Estimated by a model fitted to DFT

1. La(001)/ζ-Fe2N-type Mo₂C(110): ML-predicted r²SCAN+rVV10 (remark: this method has passed no lab check, and failed one on pairs that react) work of separation W_sep 3.13 J m-2
2. 1:2 ordered perovskite Ba₃MgNb₂O₉(11-20) grown on cubic ZrO₂(110): ML-predicted r²SCAN+rVV10 work of separation W_sep 1.41 J m-2
3. face-centered cubic Au(100) grown on rhombohedral HgIn(01-12): ML-predicted r²SCAN+rVV10 work of separation W_sep 1.97 J m-2
4. α-Ga(100) grown on rhombohedral Bi₂Te₃(0001): ML-predicted r²SCAN+rVV10 (remark: this method failed a lab check: work of separation) work of separation W_sep 0.45 J m-2
5. Ag(001)/B-ended aluminium diboride-type VB₂(0001): ML-predicted r²SCAN+rVV10 (remark: this method has passed no lab check, and failed one on pairs that react) work of separation W_sep 2.41 J m-2
6. C15 PrPt₂(110) grown on orthorhombic perovskite YScO₃(001): ML-predicted r²SCAN+rVV10 (remark: this method failed a lab check: work of separation) work of separation W_sep 1.95 J m-2
7. Pnma PtSi(100) on P63/mmc Ti2AlC(0001): ML-predicted r²SCAN+rVV10 work of separation W_sep 4.44 J m-2
8. orthorhombic RuB₂(001) grown on cubic Si(100): ML-predicted r²SCAN+rVV10 (remark: this method failed a lab check: work of separation) work of separation W_sep 3.22 J m-2
9. CuAu(101)/wurtzite-type AlN(10−10): ML-predicted r²SCAN+rVV10 (remark: this method failed its lab check) work of separation W_sep 1.93 J m-2
10. tetragonal CdZnTe₂(100) [zincblende (110)] grown on cubic Rb₂S(110): ML-predicted r²SCAN+rVV10 work of separation W_sep 0.52 J m-2
11. orthorhombic ZrTe₅(010) grown on trigonal Pr₂O₃(0001): ML-predicted r²SCAN+rVV10 (remark: this method failed a lab check: work of separation) work of separation W_sep 0.57 J m-2
12. γ-Ni(111) grown on antifluorite K₂S(110): ML-predicted r²SCAN+rVV10 (remark: this method failed a lab check: work of separation) work of separation W_sep 1.02 J m-2